Values estimated by a neural network:

At the ML-DFT (r2SCAN) level, Mo5Fe4 [P41212] shows a shear modulus of 81 GPa. According to ML-DFT (r2SCAN), CdMn2C [P63/mmc] has a shear modulus of 76 GPa. According to an ML model of a dielectric-dependent hybrid + SOC, the Sr0.5Ba0.5TiO3–Bi0.5La0.5GaO3 heterointerface on a (001) Ba0.5Pb0.5Zr0.5Ge0.5O3 substrate (remark: this method failed a lab check) has an electron barrier from the first layer into the second of 1.12 eV. At the ML-DFT (r2SCAN) level, Ge at infinite dilution in fcc copper shows a heat of solution from its element of 0.05 eV. At the ML model of a dielectric-dependent hybrid + SOC level, β-Al1.5In0.5O3/β-Al0.5In0.25Ga1.25O3 on β-In0.25Ga1.75O3(−201) (remark: this method failed a lab check) shows an electron barrier from the first layer into the second of -0.74 eV. At the ML-hybrid DFT (HSE06) level, the point defect F_S in Al2BeS4 [Pnma] (remark: further charges may be stable) shows a transition level above valence band (0/-1) of 3.50 eV. According to ML-r2SCAN+U, Li12CaFe3H4P8O32 [P-1] has a bulk modulus of 76 GPa. According to ML-r2SCAN+rVV10, glassy GeSbTe (atomic ratio Ge:Sb:Te = 4:43:53) (remark: a learned potential made the glass) has a density of 5.85 g/cm³. At the ML-DFT (r2SCAN) level, a (1 0 0)-oriented PdRh3La4 surface [Pmm2] shows an adsorption energy of H by r2SCAN of -0.81 eV. At the ML-r2SCAN+rVV10 with HSE06 band edges level, I41/amd Sn(100) on P21/m PbTi3O7(100) (remark: this method failed a lab check) shows an electron barrier of 0.91 eV. At the ML-r2SCAN+U+rVV10 level, Cs3Mn3Tl3CdBr14 [I-4] shows an estimated band gap of 3.10 eV. At the ML-HSE06 + SOC level, the Al0.25Ga0.75As0.5Sb0.5–In0.625Al0.375As0.4375P0.5625 heterointerface on a (001) InP substrate (remark: this method failed a lab check) shows a hole barrier from the first layer into the second of 0.67 eV. According to ML-DFT (r2SCAN), Y and Se on each other's sites in Tb4Y6Se5O26 [P1] (charge: 0) has an energy to exchange two nearby atoms of 2.16 eV. According to ML-rev-vdW-DF2, PaTl5I2Br14 [C2/m] has a formation energy of -0.75 eV/atom. According to ML-DFT (r2SCAN), the amorphous SiO2/HfO2 interface modified by an oxide layer of 75 at.% Sn and 25 at.% Ba on a cation basis (remark: a learned potential made the glass; this method failed a lab check; the HfO2 is largely crystalline) has a threshold shift of -0.442 V. At the ML-DFT (r2SCAN) level, Ag3Cu4GaSc6Zr4 [Fm-3m] shows a formation energy of -0.22 eV/atom. According to ML-r2SCAN+rVV10, Co2TeS [P2] has a plasma frequency of 1.41 eV. At the ML-DFT (r2SCAN) level, glassy La19.4Ta9.7Si8.2O48.2N14.4 (remark: a learned potential made the glass) shows a formation energy of -2.89 eV/atom. At the ML-DFT (r2SCAN) level, Hf2FeIr2GeGa2 [P2/m] shows a formation energy of -0.61 eV/atom. According to ML-hybrid DFT (HSE06), LiSb3O8 [P4/mmm] has a static dielectric constant of 11.9. According to ML-r2SCAN+rVV10, tetragonal Si3Ge(210) [diamond structure (310)] covered by β-TeO3(11-20) (remark: this method failed a lab check) has a work of separation of 4.57 J/m². At the ML-DFT (r2SCAN) level, Ba2Ce2O5 [Cmce] (at 300 K) shows an isotopically pure lattice thermal conductivity of 1.72 W/(m K). According to ML-DFT (r2SCAN), glassy Al20.8Y19.2O60 (remark: a learned potential made the glass) has a formation energy of -3.43 eV/atom. According to ML-r2SCAN+rVV10 with HSE06 band edges, P63/mmc Ta3AlC2(0001) on P63/m Si3N4(10-10) (remark: this method failed a lab check) has an electron barrier of 3.20 eV.